{"compound": "InAs–In0.25Ga0.75Sb heterointerface on GaSb(110)", "method": "ML-HSE06 + spin-orbit coupling", "remark": "this method failed a lab check", "hole barrier from the first layer into the second [eV]": -0.71}
{"compound": "Al0.3125Ga0.6875P–AlAs0.0625P0.9375 heterointerface on GaAs0.1875P0.8125(001)", "method": "ML-HSE06 + spin-orbit coupling", "remark": "this method failed a lab check", "hole barrier from the first layer into the second [eV]": 0.39}
{"compound": "In0.75Al0.25As0.625Sb0.375/MgSe0.625Te0.375 on InP(001)", "method": "ML-HSE06 + spin-orbit coupling", "remark": "this method failed a lab check", "hole barrier from the first layer into the second [eV]": 1.42}
{"compound": "GaAs0.8125P0.1875–In0.375Al0.625As0.875Sb0.125 heterointerface on In0.25Ga0.75As(001)", "method": "ML-HSE06 + spin-orbit coupling", "remark": "this method failed a lab check", "hole barrier from the first layer into the second [eV]": 0.07}
{"compound": "In0.9375Ga0.0625As–In0.375Al0.625As0.6875Sb0.3125 heterointerface on In0.25Ga0.75As(001)", "method": "ML-HSE06 + spin-orbit coupling", "remark": "this method failed a lab check", "hole barrier from the first layer into the second [eV]": -0.02}
{"compound": "In0.25Ga0.75As0.125Sb0.875–In0.625Al0.375As heterointerface on InP(001)", "method": "ML-HSE06 + spin-orbit coupling", "remark": "this method failed a lab check", "hole barrier from the first layer into the second [eV]": 1.04}
{"compound": "Al0.8125Ga0.1875P–GaP heterointerface on GaAs0.625P0.375(110)", "method": "ML-HSE06 + spin-orbit coupling", "remark": "this method failed a lab check", "hole barrier from the first layer into the second [eV]": -0.50}
{"compound": "Al0.4375Ga0.5625Sb–AlAs0.4375Sb0.5625 heterointerface on GaSb(001)", "method": "ML-HSE06 + spin-orbit coupling", "remark": "this method failed a lab check", "hole barrier from the first layer into the second [eV]": 0.40}
{"compound": "In0.0625Al0.9375Sb/In0.4375Al0.375Ga0.1875As on InP(001)", "method": "ML-HSE06 + spin-orbit coupling", "remark": "this method failed a lab check", "hole barrier from the first layer into the second [eV]": 0.70}
{"compound": "In0.5Ga0.5As0.0625Sb0.9375–GaSb heterointerface on GaSb(001)", "method": "ML-HSE06 + spin-orbit coupling", "remark": "this method failed a lab check", "hole barrier from the first layer into the second [eV]": 0.12}
{"compound": "Al0.625Ga0.375As–In0.125Al0.6875Ga0.1875As heterointerface on InP(110)", "method": "ML-HSE06 + spin-orbit coupling", "remark": "this method failed a lab check", "hole barrier from the first layer into the second [eV]": 0.06}
{"compound": "In0.1875Al0.8125Sb–HgSe heterointerface on AlAs0.625Sb0.375(001)", "method": "ML-HSE06 + spin-orbit coupling", "remark": "this method failed a lab check", "hole barrier from the first layer into the second [eV]": 0.67}
{"compound": "GaP–In0.5625Al0.4375As0.375P0.625 heterointerface on Si0.5Ge0.5(001)", "method": "ML-HSE06 + spin-orbit coupling", "remark": "this method failed a lab check", "hole barrier from the first layer into the second [eV]": -0.03}
{"compound": "Al0.125Ga0.875As0.375P0.625–Al0.625Ga0.375As heterointerface on GaAs(001)", "method": "ML-HSE06 + spin-orbit coupling", "remark": "this method failed a lab check", "hole barrier from the first layer into the second [eV]": 0.11}
{"compound": "Al0.1875Ga0.8125As0.6875P0.3125–ZnS0.75Te0.25 heterointerface on GaAs(001)", "method": "ML-HSE06 + spin-orbit coupling", "remark": "this method failed a lab check", "hole barrier from the first layer into the second [eV]": 0.50}
{"compound": "GaAs0.375Sb0.625–In0.3125Al0.6875As heterointerface on Al0.0625Ga0.9375As(110)", "method": "ML-HSE06 + spin-orbit coupling", "remark": "this method failed a lab check", "hole barrier from the first layer into the second [eV]": 1.04}